Throughout this document, values are a machine-learned model's estimates of what the named functional would produce, not calculations or measurements. Some random noise has been added.

According to ML-DFT-HSE06, the binding energy Eb (positive means attraction) for neutral pair from neutral constituents for Re on B's site next to interstitial Mn in h-BN (P63/mmc) equals about 1.6 eV.
The association energy (neutral pair from neutral constituents, positive = bound) that ML-DFT-HSE06 assigns to the (Na<sub>Si</sub>–Cr<sub>i</sub>) defect complex in zircon (O<sub>4</sub>SiZr) is about 9.1 eV.
Checked the ML-DFT-HSE06 complex binding energy (neutral defects, positive if bound) for a defect pair of silicon-site strontium and a chlorine interstitial (Sr_Si–Cl_i) in zinc-blende silicon carbide and got about 2.0 eV.
[ML-DFT-HSE06] The E_bind (neutral pair from neutral constituents, positive = bound) for the Ta_i–C_O pair in rutile SnO2 is about 4.1 eV.
Density functional theory with ML-DFT-HSE06 puts the binding energy (positive if they attract) (between neutral defects) for a hafnium divacancy (V_Hf–V_Hf) in HfSiO₄ (I4₁/amd) at 1.4 eV.
Using ML-DFT-HSE06, we find that the binding energy of the complex (neutral pair from neutral constituents, positive if bound) for a Cl_O-N_O pair in cassiterite (stannic oxide) is 2.42 eV.
Evaluating the association energy for neutral defects (positive means attraction) for the (F_C–Na_i) defect complex in 4H-silicon carbide with ML-DFT-HSE06 gives 2.66 eV.
